Machine-learning estimates, not calculations

P63/mmc Ti2InN(0001) on I4/mmm BaO2(001) by ML-estimated r²SCAN+rVV10 (remark: this method failed a lab check: work of separation) -> work of separation per unit area 6.57 J/m²
Fm-3m PbS(110) on I-43d Th3P4(110) by ML-estimated r²SCAN+rVV10 -> work of separation per unit area 1.28 J/m²
yttrium disilicide (11-20) (P6/mmm)/Y2BiO2(101) (I4/mmm) by ML-estimated r²SCAN+rVV10 -> work of separation per unit area 1.17 J/m²
silver subfluoride (10-10) (P-3m1)/Pd3Te2(010) (Cmcm) by ML-estimated r²SCAN+rVV10 -> work of separation per unit area 1.32 J/m²
Pm-3n V3Si(100) on I-42d AgAlTe2(101) by ML-estimated r²SCAN+rVV10 (remark: this method failed a lab check: work of separation) -> work of separation per unit area 2.08 J/m²
zinc aluminate (110) (Fd-3m)/calcium zirconate (100) (Pnma) by ML-estimated r²SCAN+rVV10 -> work of separation per unit area 2.99 J/m²
Fm-3m Cu(110) on I4/mmm Pt2Si(112) by ML-estimated r²SCAN+rVV10 -> work of separation per unit area 3.02 J/m²
TiRe(111) (Pm-3m)/Cu2HgGeS4(110) (I-42m) by ML-estimated r²SCAN+rVV10 (remark: this method failed a lab check: work of separation) -> work of separation per unit area 3.48 J/m²